Estimates for ideal, clean interfaces

At the ML-r2SCAN+rVV10 level, Nb$_{2}$Se(001) on top of P(010) (remark: this method failed a lab check: work of separation) shows a work of separation W$_{sep}$ of 0.81 J m⁻².